Estimated by a model fitted to DFT

crystal	functional	remark	work of separation [J m-2]
bcc Cr(110) on orthorhombic Si<sub>2</sub>N<sub>2</sub>O(110)	ML-estimated r2SCAN+rVV10	this method failed a lab check: work of separation	2.39
tetragonal NbAs(103) on hexagonal Ta<sub>2</sub>AlC(0001)	ML-estimated r2SCAN+rVV10	-	3.82
tetragonal Bi<sub>2</sub>O<sub>2</sub>Se(112) on orthorhombic InPO<sub>4</sub>(010)	ML-estimated r2SCAN+rVV10	-	1.27
cubic ErAuSn(110) on tetragonal AlGaAs<sub>2</sub>(112) [zincblende (110)]	ML-estimated r2SCAN+rVV10	-	1.47
hexagonal Nb<sub>2</sub>GaC(0001) on rhombohedral LiPb(11-20)	ML-estimated r2SCAN+rVV10	-	2.42
cubic NiAl(110) on tetragonal Cu<sub>2</sub>HgSiTe<sub>4</sub>(110)	ML-estimated r2SCAN+rVV10	this method failed a lab check: work of separation	1.04
monazite NdPO<sub>4</sub>(010) on cubic LiBr(110)	ML-estimated r2SCAN+rVV10	-	0.51
bcc V(110) on monoclinic Pt<sub>3</sub>Si(11-1)	ML-estimated r2SCAN+rVV10	-	5.31